# Machine-learning estimates for known or invented materials (not first-principles results)

BaAgP (space group I4$_{1}$md) was studied in ML-r2SCAN meta-GGA, where its m$_{e}$* (∥ ab) equals 0.35 m₀.
Within ML-r2SCAN meta-GGA, Th$_{2}$PuO$_{6}$ (space group P-3m1) is found to have a m$_{e}$* (∥ ab) of 6.2 m₀.
Li$_{7}$Cd$_{3}$Br$_{13}$ (space group I4/mcm) was studied in ML-r2SCAN+rVV10, where its m$_{e}$* (∥ ab) equals 0.40 m₀.
Within ML-r2SCAN+rVV10, La$_{3}$BiS$_{6}$ (space group R-3) is found to have a m$_{e}$* (∥ ab) of 1.91 m₀.
YAgS$_{2}$ (space group P3m1) was studied in ML-r2SCAN meta-GGA, where its m$_{e}$* (∥ ab) equals 0.86 m₀.
RbVS$_{2}$ (space group P-6m2) was studied in ML-r2SCAN meta-GGA, where its m$_{e}$* (∥ ab) equals 3.1 m₀.
Within ML-r2SCAN meta-GGA, HgGa$_{4}$As$_{4}$Te (space group R3m) is found to have a m$_{e}$* (∥ ab) of 0.045 m₀.
Within ML-r2SCAN meta-GGA, Na$_{6}$NpO$_{6}$ (space group R-3) is found to have a m$_{e}$* (∥ ab) of 8.4 m₀.